Values estimated by a neural network for materials that may not exist (not first-principles results):

Mo40Ge60 glass by ML-r²SCAN (remark: a learned potential made the glass) → formation energy 0.17 eV/atom
77.3ZrO2·11.7Lu2O3·11Ta2O5 glass by ML-r2SCAN+rVV10 (remark: a learned potential made the glass) → formation energy -3.58 eV/atom
amorphous Si61Mo39 oxynitride with 27% N by ML-r2SCAN+rVV10 (remark: a learned potential made the glass) → formation energy -2.20 eV/atom
Al0.45Nb0.23Ta0.2Mg0.12O1.654N0.144 glass by ML-r2SCAN+rVV10 (remark: a learned potential made the glass) → formation energy -2.91 eV/atom
amorphous Ta59B33Hf8 by ML-r²SCAN (remark: a learned potential made the glass) → formation energy -0.24 eV/atom
68.1In2O3·20.2WO3·11.8ZnO glass by ML-r2SCAN+rVV10 (remark: a learned potential made the glass) → formation energy -1.85 eV/atom
Sn67H33 glass (ρ = 2.074 g/cm³) by ML-r2SCAN+rVV10 (remark: a learned potential made the glass) → formation energy 0.19 eV/atom
Al60N35H5 glass (ρ = 2.637 g/cm³) by ML-r2SCAN+rVV10 (remark: a learned potential made the glass) → formation energy -0.93 eV/atom
Bi36Se64 glass by ML-r2SCAN+rVV10 (remark: a learned potential made the glass) → formation energy -0.27 eV/atom
42.9B2O3·34.3SiO2·22.9CaO glass by ML-r2SCAN+rVV10 (remark: a learned potential made the glass) → formation energy -2.78 eV/atom
Fe48Co9Zr9B34 glass by ML-r²SCAN (remark: a learned potential made the glass) → formation energy -0.10 eV/atom
Si0.78Ti0.14Sr0.08O0.678N0.828 glass by ML-r2SCAN+rVV10 (remark: a learned potential made the glass) → formation energy -1.96 eV/atom
76SiO2·24BaO glass by ML-r2SCAN+rVV10 (remark: a learned potential made the glass) → formation energy -3.08 eV/atom
Sb14Se30S56 glass by ML-r2SCAN+rVV10 (remark: a learned potential made the glass) → formation energy 0.04 eV/atom
amorphous Lu72B28 oxynitride with 43% N by ML-r2SCAN+rVV10 (remark: a learned potential made the glass) → formation energy -2.58 eV/atom
amorphous Fe27Co55Ta18 by ML-r²SCAN (remark: a learned potential made the glass) → formation energy 0.06 eV/atom
75.8SnO2·16.1Nb2O5·8.1In2O3 glass by ML-r2SCAN+rVV10 (remark: a learned potential made the glass) → formation energy -2.06 eV/atom
24.2Ga2O3·22.6La2O3·38.7ZrO2·14.5Al2O3 glass by ML-r2SCAN+rVV10 (remark: a learned potential made the glass) → formation energy -3.17 eV/atom
65P2O5·16Ga2O3·10In2O3·9Al2O3 glass by ML-r2SCAN+rVV10 (remark: a learned potential made the glass) → formation energy -2.38 eV/atom
Ta91H9 glass (ρ = 2.281 g/cm³) by ML-r2SCAN+rVV10 (remark: a learned potential made the glass) → formation energy 0.30 eV/atom
53.3Bi2O3·36.1ZrO2·10.7Nb2O5 glass by ML-r2SCAN+rVV10 (remark: a learned potential made the glass) → formation energy -2.13 eV/atom
63.6SiO2·20.5GeO2·13.3ZnO·2.6La2O3 glass by ML-r2SCAN+rVV10 (remark: a learned potential made the glass) → formation energy -2.62 eV/atom
Ni66Si26B8 glass by ML-r²SCAN (remark: a learned potential made the glass) → formation energy -0.34 eV/atom
Co53Mo23Fe19B5 glass by ML-r²SCAN (remark: a learned potential made the glass) → formation energy 0.18 eV/atom
amorphous Hf63Al23Ti14 oxide by ML-r2SCAN+rVV10 (remark: a learned potential made the glass) → formation energy -3.57 eV/atom
amorphous In53Zn47 oxide by ML-r2SCAN+rVV10 (remark: a learned potential made the glass) → formation energy -1.67 eV/atom
B0.56La0.24Zr0.2O0.61N0.66 glass by ML-r2SCAN+rVV10 (remark: a learned potential made the glass) → formation energy -2.14 eV/atom
Si0.8Al0.2O0.815N0.723 glass by ML-r2SCAN+rVV10 (remark: a learned potential made the glass) → formation energy -2.02 eV/atom
Co90Ta10 glass by ML-r²SCAN (remark: a learned potential made the glass) → formation energy 0.08 eV/atom
amorphous Mg59Zn31Ta10 oxide by ML-r2SCAN+rVV10 (remark: a learned potential made the glass) → formation energy -2.54 eV/atom
71La2O3·29Al2O3 glass by ML-r2SCAN+rVV10 (remark: a learned potential made the glass) → formation energy -3.59 eV/atom
amorphous Sb47Ga24Sn15Zn14 oxide by ML-r2SCAN+rVV10 (remark: a learned potential made the glass) → formation energy -1.69 eV/atom